# Neural-network predictions for materials that may not exist (not first-principles results)

(10-14)-oriented CdNiPt3O8 surface (R-3m, rhombohedral) | ML-RPBE | Ead of H using RPBE: -1.2 eV